Rough figures, taken from calculations and perturbed at random.

Density functional theory with approximate HSE06 + spin-orbit coupling puts the electron Schottky barrier shift Δφ$_{Bn}$ for B for Si in plane 5 (site 1, with 4 Si as neighbours) at a contact of amorphous Ti0.50Si0.50 on Si, sample 23 at 1.0 eV.
For the N–H complex ($\mathrm{N_{O}}$–$\mathrm{H_{i}}$) in Cu$_{2}$O (No. 224), we find the approximate HSE06 binding energy for neutral defects (isolated defects minus complex) to be about 2.37 eV.
Approximate r2SCAN energy barrier for three-dimensional migration for Cr interstitial migration in zinc-blende GaSb (+1 charge state, unpaired electrons: 5): about 0.8 eV.
For the trap level E$_{t}$ − E$_{v}$ (+/0) for the Mg–Ta complex ($\mathrm{Mg_{Hf}}$–$\mathrm{Ta_{Hf}}$) in ordered Hf$_{0.5}$Zr$_{0.5}$O$_{2}$ (No. 7, an ordered alloy) (remark: the host may rearrange around Mg_Hf–Ta_Hf(+1)), the approximate r2SCAN value is about -0.6 eV.
Applied to Lu on top of a-ZrO$_{2}$ (remark: a learned potential made the glass), approximate r2SCAN gives the work of adhesion W$_{ad}$ for rigid separation as 4.9 J m-2.
At the approximate HSE06 level, the binding energy for neutral defects (isolated defects minus complex) for the Al–Nb complex ($\mathrm{Al_{Ti}}$–$\mathrm{Nb_{Ti}}$) in rutile (TiO$_{2}$) (remark: sensitive to the host's soft mode) is 3.33 eV.
With approximate r2SCAN, the E(solute at interface) − E(solute in bulk Si$_{0.75}$Ge$_{0.25}$) for Te in place of Ge or Si at the interface of Si on Si0.75Ge0.25(001) (0.83×10¹⁴ per cm²) (remark: the alloy is an ordered stand-in) is about -0.01 eV.
Modelling N interstitial migration in 4H-SiC (neutral, unpaired electrons: 1) with approximate r2SCAN, one finds that the upper-bound migration barrier for 3D percolation is about 3.27 eV.
We consider the N–N complex ($\mathrm{N_{O}}$–$\mathrm{N_{O}}$) in monoclinic Ga$_{2}$O$_{3}$, for which the approximate r2SCAN trap level E$_{t}$ − E$_{v}$ (2+/0) is 0.9 eV.
For the junction between GaAsP (P fraction 0.8125) and AlGaAs (Al fraction 0.3125), (001) orientation, at the in-plane lattice constant of GaAs, we find the approximate HSE06 + spin-orbit coupling band offset VBM(first layer) − VBM(second layer) to be -0.2 eV.
The entry for As interstitial migration in orthorhombic Si$_{2}$N$_{2}$O (-1 charge state) records the approximate r2SCAN upper-bound estimate of the (1 0 0) in-plane migration energy barrier as about 3.39 eV.
In approximate r2SCAN+rVV10 with HSE06 band edges, the band offset CBM(top layer) − CBM(bottom layer) associated with a PtSeTe/In2Se3-oct van der Waals heterostructure (remark: unreliable, as it has next to no gap) is 1.00 eV.
For the upper-bound migration barrier for 3D percolation for Cu interstitial migration in rhombohedral LiTaO$_{3}$ (+1 charge state), the approximate r2SCAN value is about 1.07 eV.
Q: What is the approximate r2SCAN band line-up shift (Si$_{0.75}$Ge$_{0.25}$ minus Si) for the Si$_{0.75}$Ge$_{0.25}$/Si(001) heterostructure with an interfacial Ge or Si atom replaced by N (0.84×10¹⁴ per cm²) (remark: another sort of site lies lower; the alloy is an ordered stand-in; a nearly equal site gives another shift)? A: 0.02 eV.
System: Pb in place of Ge or Si at the interface of Si on Si0.75Ge0.25(001) (1.66×10¹⁴ per cm²) (remark: the alloy is an ordered stand-in); functional: approximate HSE06; E(solute at interface) − E(solute in bulk Si$_{0.75}$Ge$_{0.25}$): -0.07 eV.
Within the approximate r2SCAN approximation, the solute–vacancy pair binding energy (negative = repulsive) for diffusion of the $\mathrm{Mo_{W}}$-$\mathrm{V_{W}}$ complex in bcc W takes the value 0.0 eV.
